Read every value below as a machine-learned estimate of what the stated method would give, not as a calculation or measurement. Some random noise has been added.

The relaxed work of separation obtained with ML-estimated r2SCAN for Tl(0001) in contact with W2C(111) (ζ-Fe2N structure) across an interface containing an amount of B equivalent to 1/2 ML (remark: not checked against measurements) is about 0.97 J/m2.
In ML-estimated r2SCAN+rVV10, the relaxed film-substrate work of separation associated with the Os(0001)/TiSi2(010) (C54 structure) junction incorporating 12.3 H atoms per square nanometre (remark: this method has passed no lab check, and failed one on pairs that react) is about 2.9 J/m2.
Within ML-estimated r2SCAN, the relaxed separation work (lower of the values for leaving the impurity on the film or on the substrate) for Pd(001) in contact with YOF(0001) (rhombohedral oxyfluoride structure) across an interface containing N at an areal density of 12.9 nm^-2 (remark: not checked against measurements) comes to about 0.09 J/m2.
Within ML-estimated r2SCAN+rVV10, the relaxed work of adhesion for the Ni(001)/β-YF3-type YF3(111) interface after the addition of S at 0.44 monolayer coverage (remark: this method failed a lab check: a work of adhesion's change between two substrates) comes to about 0.3 J/m².
This section concerns the Fe(110)/Pd-ended delafossite-type PdCoO2(0001) boundary decorated with 4.4e14 H atoms per square centimetre (remark: this method has passed no lab check, and failed one on pairs that react), whose relaxed film-substrate work of separation in ML-estimated r2SCAN+rVV10 is 4.8 J/m².
In this work, the work of separation (relaxed, with the impurity staying on whichever surface gives the lower energy) for a layer of Ag(001) on a substrate of molybdenum disilicide-type WSi2(001) with 14.1 atoms/nm² of S sandwiched between them (remark: this method has passed no lab check, and failed one on pairs that react) at the ML-estimated r2SCAN+rVV10 level is about 1.2 J/m2.
At the ML-estimated r2SCAN+rVV10 level, the relaxed work of separation (impurity left on the energetically preferred surface) for an overlayer of Cd(0001) on rock salt-type HfC(001) with 8.4e14 H atoms per square centimetre at the buried interface (remark: this method has passed no lab check, and failed one on pairs that react) is 0.7 J/m².
The ML-estimated r2SCAN+rVV10 functional places the separation energy per unit area (after relaxation, impurity kept on the side that minimizes the energy) for a layer of Al(111) on a substrate of C40-type TaSi2(11-21) with C impurities at 5.2e14 cm⁻² sandwiched between them (remark: this method has passed no lab check, and failed one on pairs that react) at about 2.12 J/m2.
Turning to Re(0001) on TiC(110) (rock salt structure) with 3.8 B atoms per square nanometre trapped beneath the film (remark: this method has passed no lab check, and failed one on pairs that react), the ML-estimated r2SCAN+rVV10 relaxed work of separation (impurity left on the energetically preferred surface) amounts to 4.5 J/m².
According to ML-estimated r2SCAN, the film-substrate work of separation (including relaxation, with the impurity remaining on the surface where it is more stable) for W(110) on V2C(111) (ζ-Fe2N structure) with F at a dose of 3.4e14 cm^-2 trapped beneath the film (remark: not checked against measurements) equals 2.3 J/m2.
